Estimated by a model fitted to DFT

## PrMg(111) (Pm-3m) grown on NbSi2(0001) (P6222)
ML-predicted r2SCAN+rVV10 results
work of separation: 2.62 J/m2

## Ga(010) on TiC(001) (rock salt structure)
ML-predicted r2SCAN+rVV10 results
remark: this method has passed no lab check, and failed one on pairs that react
work of separation: 1.84 J/m2

## La(001) bonded to CeO2(110) (fluorite type)
ML-predicted r2SCAN+rVV10 results
remark: this method failed a lab check: a work of adhesion's change between two substrates
work of separation: 2.33 J/m2

## P6/mmm CoSn(0001) on P63/mmc Ti3AlC2(0001)
ML-predicted r2SCAN+rVV10 results
work of separation: 4.91 J/m2

## Pt2Si(101) (I4/mmm) grown on K2O(111) (Fm-3m)
ML-predicted r2SCAN+rVV10 results
remark: this method failed a lab check: work of separation
work of separation: 0.74 J/m2

## AuSn4(010) (Ccce) grown on SrHg(110) (Pm-3m)
ML-predicted r2SCAN+rVV10 results
work of separation: 1.33 J/m2

## Cmce Ga(001) on Fdd2 TiP2S6(100)
ML-predicted r2SCAN+rVV10 results
remark: this method failed a lab check: work of separation
work of separation: 0.4 J/m2

## HfB12(111) (Fm-3m) grown on RuO2(101) (P42/mnm)
ML-predicted r2SCAN+rVV10 results
work of separation: 4.1 J/m2

## NiB(010) (Cmcm) grown on Ho(10-10) (P63/mmc)
ML-predicted r2SCAN+rVV10 results
work of separation: 3.42 J/m2

## Ta2B(001) (I4/mcm) grown on CoGe(001) (C2/m)
ML-predicted r2SCAN+rVV10 results
work of separation: 4.84 J/m2

## Ag(111) (Fm-3m) grown on BeO2H2(001) (P212121)
ML-predicted r2SCAN+rVV10 results
remark: this method failed a lab check: work of separation
work of separation: 0.38 J/m2

## ZrSi(001) (Cmcm) grown on Pd2B(101) (Pnnm)
ML-predicted r2SCAN+rVV10 results
work of separation: 3.28 J/m2

## Au(110) (Fm-3m) grown on SrMg2Bi2(0001) (P-3m1)
ML-predicted r2SCAN+rVV10 results
remark: this method failed a lab check: work of separation
work of separation: 1.87 J/m2

## SrHg(100) (Pm-3m) grown on TmAu(110) (Pm-3m)
ML-predicted r2SCAN+rVV10 results
work of separation: 1.66 J/m2

## Hf(10-10) (P63/mmc) grown on Ag(100) (Fm-3m)
ML-predicted r2SCAN+rVV10 results
work of separation: 2.82 J/m2

## ScNbO4(110) (P2/c) grown on PdS(101) (P42/m)
ML-predicted r2SCAN+rVV10 results
work of separation: 0.91 J/m2